Output of a DFT surrogate for materials that may not exist (not calculations):

ML-r2SCAN+rVV10 with HSE06 band edges run on Pnma CaZrO₃(001) deposited on Pm-3m KMgF₃(100) finished: valence offset (film less substrate) = 3.04 eV
ML-r2SCAN+rVV10 with HSE06 band edges run on Fm-3m GeTe(100) deposited on P6₃mc ZnO(10-10) finished: valence offset (film less substrate) = 2.72 eV
ML-r2SCAN+rVV10 with HSE06 band edges run on P4/nmm LaSF(001) deposited on F-43m TiCoSb(100) finished: valence offset (film less substrate) = -1.80 eV
ML-r2SCAN+rVV10 with HSE06 band edges run on P63mc AlN(10-10) on P42/mnm MgH2(100) finished: valence offset (film less substrate) = 0.37 eV
ML-r2SCAN+rVV10 with HSE06 band edges run on P212121 BaGeO3(001) on Cmcm Nb3P5(001), fit 2 finished: valence offset (film less substrate) = -3.90 eV
ML-r2SCAN+rVV10 with HSE06 band edges run on I4mm Pb₂ZrTiO₆(110) [perovskite (100)] deposited on P6₃/mmc MoTe₂(0001) finished: valence offset (film less substrate) = -0.54 eV
ML-r2SCAN+rVV10 with HSE06 band edges run on Fm-3m BaF₂(110) deposited on Fm-3m LaN(100) finished: valence offset (film less substrate) = -5.81 eV
ML-r2SCAN+rVV10 with HSE06 band edges run on F-43m GaN(110) on Pmc21 ScAlN2(110) [wurtzite (10-10)] finished: valence offset (film less substrate) = 0.23 eV
ML-r2SCAN+rVV10 with HSE06 band edges run on Fm-3m LaP(100) on Fm-3m BaO(100) finished: valence offset (film less substrate) = 2.36 eV
ML-r2SCAN+rVV10 with HSE06 band edges run on Fm-3m Mg2Sn(110) on F-43m GaP(110) finished: valence offset (film less substrate) = 1.05 eV
ML-r2SCAN+rVV10 with HSE06 band edges run on P4/nmm PbBrF(001) deposited on Pm-3m KZnF₃(100) finished: valence offset (film less substrate) = -0.28 eV
ML-r2SCAN+rVV10 with HSE06 band edges run on P-3m1 PtS₂(0001) deposited on Fm-3m CaSe(100) finished: valence offset (film less substrate) = -0.49 eV